| Formula | Symmetry | System | Functional | Remark | Result |
|---|---|---|---|---|---|
| a-Al<sub>0.5</sub>Si<sub>0.32</sub>Zr<sub>0.18</sub>O<sub>0.89</sub>N<sub>0.57</sub> | - | - | ML-DFT (r2SCAN) | a learned potential made the glass | static relative permittivity ε<sub>r</sub> 11 |
| monolayer BiOI on TiC(100) | - | - | ML-r2SCAN+rVV10 with HSE06 band edges | this method failed a lab check | Schottky barrier height for electrons -0.2 eV |
| rhombohedral Ba<sub>16</sub>SrCa<sub>7</sub>O<sub>24</sub> | No. 148 | - | ML-r2SCAN+U+rVV10 | - | K<sub>0</sub> 81 GPa |
| amorphous Hf49Mo26Al25 oxide | - | - | ML-r2SCAN+rVV10 | a learned potential made the glass | density 6.9 g/cm^3 |
| Ag2In2S3Se | C2 | - | ML-r2SCAN and r2SCAN+rVV10 | - | static k value 10 |
| a-SiO<sub>2</sub>-La<sub>2</sub>O<sub>3</sub>-Y<sub>2</sub>O<sub>3</sub> (molar ratio 84.4:11.6:4) | - | - | ML-DFT (r2SCAN) | a learned potential made the glass | formation energy -3.1 eV/atom |
| monoclinic K<sub>2</sub>HgSnS<sub>4</sub> | No. 5 | (001) surface plane, from the bulk band edges | ML-r2SCAN+rVV10 | - | valence band maximum below the vacuum level 5.1 eV |
| La<sub>2</sub>SiO<sub>5</sub>(100)/InVO<sub>4</sub>(001) heterointerface | - | - | ML-r2SCAN+rVV10 with HSE06 band edges | - | valence band offset ΔE<sub>v</sub> (positive if lower in InVO<sub>4</sub>) 0.3 eV |
| rhombohedral Zr<sub>2</sub>SBr<sub>2</sub> | No. 166 | - | ML-r2SCANh | - | E<sub>f</sub> -1.7 eV/atom |
| amorphous Al50Si32Sc18 oxide | - | - | an ML model of a learned potential | - | density 2.8 g/cm^3 |
| monoclinic KBi<sub>5</sub>Nb<sub>4</sub>O<sub>18</sub> | No. 8 | (13-1) surface plane, from the bulk band edges | ML-hybrid DFT (HSE06) | - | valence band maximum below the vacuum level 7.3 eV |
| orthorhombic BaGe<sub>2</sub>O<sub>4</sub> | No. 19 | - | ML-DFT (r2SCAN) | - | K<sub>0</sub> 47 GPa |
| rhombohedral TiV<sub>6</sub>Al | No. 166 | - | ML-DFT (PBEsol) | - | K<sub>0</sub> 175 GPa |
| rhombohedral La<sub>8</sub>RhSe<sub>4</sub>S<sub>3</sub> | No. 166 | - | ML-hybrid DFT (HSE06) | - | estimated E<sub>gap</sub> 0.0 eV |
| cubic Ge<sub>32</sub>PSe<sub>31</sub> | No. 221 | - | ML-DFT (r2SCAN) | - | estimated E<sub>gap</sub> 0.0 eV |
| tetragonal RuIn<sub>2</sub> | No. 140 | - | ML-DFT (r2SCAN) | - | resistivity ρ at 300 K 24 uOhm cm |